Co2Si-type dinickel germanide(210) slab / ML-DFT-r2SCAN / work function: 4.9 eV
La2SbS3 in P-4m2, (100) surface / ML-r2SCAN+rVV10 / work function: 3.9 eV